Every entry in this file is a machine-learned estimate of what the listed functional would return, not a calculated or measured result. Some random noise has been added.

ML-predicted r2SCAN segregation energy for an interface between NiSi and Ge(111) containing an extra O atom between lattice sites (remark: an idealized interface): -0.6 eV.
With the ML-predicted r2SCAN functional, the interface segregation energy (lowest-energy interface site minus semiconductor bulk site) for a substitutional S atom in the interfacial region of K/Si(001) (remark: an idealized interface) works out to about -2.3 eV.
For the interface segregation energy (lowest-energy interface site minus semiconductor bulk site) of a single Mn interstitial at the interface that Si(001) forms with AuAl2 (fluorite type) (remark: an idealized interface), ML-predicted r2SCAN yields -2.0 eV.
Checked the ML-predicted r2SCAN dopant segregation energy (positive if the dopant prefers the semiconductor interior to every interface site) for an interstitial Sc atom at an interface site in the TiAl/Si(001) stack (remark: an idealized interface) and got about -3.2 eV.
For Ga on a host lattice site at the interface of amorphous HfO2 on Ge(001) (remark: an idealized interface; a learned potential made the glass), the dopant segregation energy (best interface site relative to the semiconductor interior, negative if the interface is preferred) at the ML-predicted r2SCAN level of theory is about -0.5 eV.
The segregation energy (minimum dopant energy over interface sites minus its energy within the semiconductor) that ML-predicted r2SCAN assigns to vanadium at an interstitial site at the interface that Ge(110) forms with Ti (remark: an idealized interface) is about -3.7 eV.
Using ML-predicted r2SCAN, we find that the segregation energy (negative when the best interface site is more stable than a site inside the semiconductor) for Be at a site normally held by Si at the boundary between Si(001) and a film of TiIr3 (relaxed from COD 1523588) (remark: an idealized interface) is -2.2 eV.
For the Zr_i defect at the interface between CoSi2 and SiGe(110) (remark: an idealized interface), the ML-predicted r2SCAN segregation energy is -3.26 eV.
Q: What is the ML-predicted r2SCAN interface segregation energy (lowest-energy interface site minus semiconductor bulk site) for the Ti2In5/Si(111) heterointerface hosting an extra Ru atom between lattice sites (remark: an idealized interface)? A: -1.97 eV.
